ML-r²SCAN+U+rVV10 gives NiTa2Te2O10 (P-1) a hole effective mass mp* of 3.8 m0.
ML-r²SCAN predicts that TlLa5S8(112) (I-4, tetragonal) has an E_surf of 0.64 J/m^2.
ML-r²SCAN with HSE06 band edges predicts that Sn on the S site in tin disulfide (P21/c, monoclinic) (remark: further charges may be stable) has a (+/0) donor level above the valence band of 1.42 eV.
ML-HSE06 + SOC predicts that GaSb/InAs0.75P0.1875Sb0.0625 on InP0.5625Sb0.4375(110) (remark: this method failed a lab check) has a conduction band offset of InAs0.75P0.1875Sb0.0625 with respect to GaSb of -0.84 eV.
an ML model of a learned potential predicts that a-Ga–As–Se–S (12 at.% Ga, 18 at.% As, 63 at.% Se and 7 at.% S) has a mass per unit volume of 4.23 g/cm^3.
ML-r²SCAN gives Zr2Ru(023) (Pbcn, orthorhombic) a WF of 3.69 eV.
ML-r²SCAN, quasi-harmonic to first order predicts that Ta3Mn2MoO (Fd-3m) has an αV/3 at room temperature (r2SCAN) of 6.9 ppm/°C.
ML-HSE gives Ba5Ga6O14 (P21/c, monoclinic) an electronic part of the relative permittivity (εel) of 3.22.
ML-r²SCAN+rVV10 gives amorphous Hf59Al24Mg17 oxide (remark: a learned potential made the glass) a density (d) of 7.48 g/cm^3.
ML-r²SCAN+rVV10 gives B44C3 (P1, triclinic) an estimated bandgap energy of 1.32 eV.
ML-r²SCANh gives SrPo6O13 (P-1) a static dielectric constant of 43.8.
ML-PBE0 predicts that Cs3Mg2TaO6 (C2/m, monoclinic) (remark: without LO-TO splitting) has a highest phonon wavenumber at q = 0 (without LO–TO splitting) of 671 1/cm.
ML-r²SCAN gives amorphous S60La35Mg5 oxide (remark: a learned potential made the glass) an energy of formation of -2.72 eV per atom.
ML-r²SCAN gives a neutral Ni vacancy defect in CaNi2 (Fd-3m, cubic) (Ni-rich chemical potentials) a formation enthalpy of 1.04 eV.
ML-r²SCAN predicts that Ag5CoF8 (I-4, tetragonal) has a shear elastic modulus of 9.6 GPa.
ML-r²SCAN gives BiZr31O64(116) (I-4m2, tetragonal) an IP of 5.82 eV.
ML-r²SCAN predicts that HfNb2B6(10-11) (P6/mmm, hexagonal) has a *NH3 adsorption energy ΔE from r2SCAN of -1.31 eV.
ML-r²SCAN+U predicts that Ba8PtO2 (C2/m, monoclinic) has a shear elastic modulus of 4.81 GPa.
ML-r²SCAN predicts that Ni2IrSn4(20-1) (C2/m, monoclinic) has an E_surf of 1.07 J/m^2.
ML-r²SCAN+rVV10 with HSE06 band edges gives P-3m1 La2O3(0001) grown on Fm-3m Cs2PtCl6(100) a valence band offset of La2O3 with respect to Cs2PtCl6 of 0.64 eV.
ML-r²SCAN+U predicts that Na3SrTi4NiO11 (P-1, triclinic) has an estimated bandgap energy of 0.49 eV.
an ML model of a learned potential gives a-Ga–Te (45 at.% Ga and 55 at.% Te) a mass per unit volume of 5.04 g/cm^3.
ML-r²SCAN+U gives NaFe2HO4 (R3m, rhombohedral) a hole effective mass mp* of 3.4 m0.
ML-r²SCAN+rVV10 gives a-GaInZnWOx (Ga:In:Zn:W = 34:34:23:9) (remark: a learned potential made the glass) a modulus of elasticity of 97 GPa.